Estimates, from a fitted model

# ML-estimated band gap [eV]; ML-estimated Debye temperature [K]; ML-estimated thermal conductivity k [W/(m K)]; ML-estimated melting point [K]
CuSiP₂S₆ is 2.49 249 2.33 832
ErKTe₄ (P4/nbm) is 0.91 176 1.02 1205
Cu₀.₀₀₄₅Si₀.₀₅₉Sn₀.₀₁₀₅Ge₀.₉₂₆ is 0.70 355 9.0 921
HgSmKSe₃ (Cmcm) is 2.31 168 0.75 1213
BaAlCrO3F2 is 3.14 448 3.16 1871
Er6Au3Se6I10 is 2.18 128 0.82 1202
Ge0.15Si0.85C is 2.85 1021 123 2559
Sn0.92Si0.08Te2 is 0.39 150 0.82 805